Task: estimate the ML-r²SCAN with HSE06 band edges result for Ni on Pt's site in PtO2 [Pnnm] (remark: further charges may be stable).
Answer: acceptor level (0/−) above Ev 0.73 eV

Task: estimate the ML-r²SCAN+rVV10 result for a-In17Ge48Se35 (remark: a learned potential made the glass).
Answer: modulus of elasticity in tension 47.2 GPa

Task: estimate the ML-HSE06 + SOC result for Zn0.875Cd0.125Se/ZnSe (substrate: In0.25Al0.75Sb(001)) (remark: this method failed a lab check).
Answer: valence band step from ZnSe to Zn0.875Cd0.125Se -0.05 eV

Task: estimate the ML-r²SCAN+U result for Sr2La4Mn5O16 [R3].
Answer: elastic shear modulus 77 GPa

Q: What does ML-r²SCAN+rVV10 give for Nb(110) on CeO2(111) (fluorite structure) (remark: this method failed a lab check)?
A: The interfacial cleavage energy is 2.73 J/m2.

Q: What does ML-DD-r²SCANH with spin-orbit coupling give for the calcium lanthanum sodium sulfide CaLaNaS3 [#62]?
A: The predicted bandgap energy is 3.67 eV.

Task: estimate the ML-r²SCAN+rVV10 result for a-Zn54N29H17 (ρ = 2.004 g/cm³) (remark: a learned potential made the glass).
Answer: formation energy per atom (E_form) -0.08 eV per atom

Q: What does ML-DFT-r2SCAN give for Rb3Ba4Sc5Ga2O16 [#2] (at 300 K)?
A: The κL (isotopically pure) is 1.98 W/(m K).